Task: estimate the ML-r²SCAN result for KNa2NiO2 (space group I4mm, #107).
Answer: electronic permittivity 3.5

Q: What does ML-r2SCAN+rVV10 give for a fcc Co(111)/orthorhombic ScGe(010) stack (remark: this method failed a lab check)?
A: The work of separation is 2.9 J/m².

Q: What does ML-r²SCAN give for Co7Ni12Bi3 (space group C2221)?
A: The predicted band gap is 0.0 eV.

Q: What does ML-r2SCAN+rVV10 with HSE06 band edges give for a B2 VTc(111)/rock-salt NaH(100) stack (remark: this method failed a lab check)?
A: The electron barrier is 0.9 eV.

Task: estimate the ML-r2SCAN+rVV10 result for N3H7O5P (space group P21/c, #14).
Answer: mean electron mass 7 electron masses

Task: estimate the ML-r²SCAN result for a dilute Pd dopant in bcc Nb.
Answer: heat of solution from its element -0.9 eV

Task: estimate the ML-r²SCAN result for the (1 1 0) MnAlSeO6 surface (space group P42nm, #102).
Answer: surface energy 0.9 J/m²

Q: What does ML-r²SCAN give for La2Ho4Te3Se6 (space group P-3)?
A: The hole mass is 0.6 m_e.

Q: What does ML-r2SCAN+U give for Ni16RhSi7O32 (space group P1, #1)?
A: The shear modulus is 80 GPa.

Q: What does ML-r²SCAN give for YRhB2O6 (space group R3m)?
A: The electronic permittivity is 4.4.

Task: estimate the ML-r2SCAN+rVV10 result for TiO(SO4)·H2O (space group P212121, #19).
Answer: energy of formation -1.9 eV per atom

Task: estimate the ML-HSE06 result for BiPrF6 (space group Imm2, #44) (remark: 4f levels left out).
Answer: predicted band gap 6.7 eV